These calculated values have been blurred a little, so none is exact

approximate HSE06 predicts that N occupying one O site and the F_O substitutional defect on neighbouring sites in HfO2 [Pca21] (remark: the host may rearrange around F_O–N_O(+6); F_O–N_O(+6) may not be converged; the host may rearrange around N_O(+5); N_O(+5) may not be converged) has a complex binding energy, F_O(+1) + N_O(+5) → F_O–N_O(+6) of -0.33 eV. approximate HSE06 gives the 1NN complex of C at a site normally held by Si with N occupying one Si site in diamond cubic Si [Fd-3m] a binding energy in the neutral charge state of 0.65 eV.